Estimated by a model fitted to DFT

## PtCoO2(01−12) (delafossite type)–CuZn(110) interface
surrogate r2SCAN+rVV10 results
remark: this method has passed no lab check, and failed one on pairs that react
work of separation: 2.33 J m-2

## P4/mbm Mo3B2(100) on R3m CsGeI3(11-20)
surrogate r2SCAN+rVV10 results
remark: this method failed a lab check: work of separation
work of separation: 1.82 J m-2